Surrogate-model predictions

| Compound | Functional | Interfacial work of separation [J/m2] |
|---|---|---|
| La₂SiO₅(100) covered by Cs₂PbCl₆(100) | ML-estimated r2SCAN+rVV10 | 0.39 |